Estimates for ideal, clean interfaces

At the estimated r2SCAN+rVV10 level, Fe2B(001) [I4/mcm] on a NdSb(100) [Fm-3m] substrate shows a work of separation of 2.47 J/m².
At the estimated r2SCAN+rVV10 level, Co2B(211) [I4/mcm] on an YbHg(100) [Pm-3m] substrate shows a work of separation of 3.21 J/m².
At the estimated r2SCAN+rVV10 level, NdSe(100) [Fm-3m] on a TiW(100) [Fd-3m] [bcc (100)] substrate shows a work of separation of 1.93 J/m².
According to estimated r2SCAN+rVV10, the SrF2(111) (fluorite type)–NiAl(110) interface (remark: this method failed a lab check: a work of adhesion's change between two substrates) has a work of separation of 0.52 J/m².
According to estimated r2SCAN+rVV10, P-42m AgIn5Se8(001) on I4/m Ba2CaWO6(001) has a work of separation of 0.64 J/m².
According to estimated r2SCAN+rVV10, VB2(10-12) [P6/mmm] on a KCl(100) [Fm-3m] substrate (remark: this method failed a lab check: work of separation) has a work of separation of 0.69 J/m².
According to estimated r2SCAN+rVV10, the YF3(001) (β-YF3 type)–Cr(110) interface (remark: this method failed a lab check: a work of adhesion's change between two substrates) has a work of separation of 0.94 J/m².
At the estimated r2SCAN+rVV10 level, ZrIr3(100) [Pm-3m] on a ThOS(001) [P4/nmm] substrate (remark: this method failed a lab check: work of separation) shows a work of separation of 2.95 J/m².